Estimates, from a fitted model

# ML-estimated energy gap [eV]; ML-estimated bulk modulus K [GPa]; ML-estimated highest zone-centre phonon frequency [cm⁻¹]
Co2.2Cr0.8Sn2Se2: 0.13 100 311
Be0.29Cd0.71O: 2.82 136 761
GaAs0.42P0.58 (#122): 2.05 81 371
NaInS1.8Se0.2: 2.83 44.9 304
Ti2GaO4: 0.50 165 689
RbCdC0.75Si0.25O3F: 5.07 64 1473
CoC2(ON)2: 3.86 36.5 2404
Ca4MgB3O9F: 6.61 103 1348
CuInCl4: 2.97 18.1 315
AgCdAs0.85P0.15S3: 2.22 39.2 437
IF3: 3.13 13.5 601
Ge0.94In0.06Te: 0.70 36.1 152
Ba1.94Cd0.06Zn0.2Pr2S5.2: 2.65 57 353
DyAgBr0.75I0.25: 0.89 40.3 188
LaPdNb0.1Sb0.9O6: 2.09 130 698
CdTiSe3: 0.64 53 281